Approximate values: calculated results with some random noise added.

In the case of La interstitial migration in zircon-type ZrSiO4 (I41/amd, triply positive) (remark: In r2SCAN a form with the displaced host atom further from the guest, or the host further rearranged, lies up to 0.2 eV below the lowest compact form), the migration barrier (along [0 0 1]) from approximate HSE06 is 2.1 eV.
For reference, the approximate r²SCAN shift of the band offsets (Si0.5Ge0.5 less Si) for carbon substituted for germanium or silicon at the interface of Si0.5Ge0.5 grown on Si(001) (1.69×10¹⁴ per cm²) (remark: the alloy is an ordered stand-in) is about 0.0 eV.
Going by approximate r2SCAN with HSE06 band edges, the hole barrier for Ca2In/6H-SiC(000-1) (remark: this method failed its lab check) should be about 0.40 eV.
With approximate r2SCAN+rVV10 with HSE06 band edges, the electron barrier from the lower sheet into the upper for a CF/InSe van der Waals heterostructure is about -0.37 eV.
We consider vacancy-mediated Zr diffusion on the Ni sublattice in Ni, for which the approximate r²SCAN solute-vacancy binding energy (positive if they attract) is about 0.47 eV.
For a system consisting of C on O's site next to C on O's site in alpha-quartz SiO2 (P3221), the approximate HSE06 binding energy (positive if they attract) (C_O(0) + C_O(0) → C_O–C_O(0)) is about 4.44 eV.
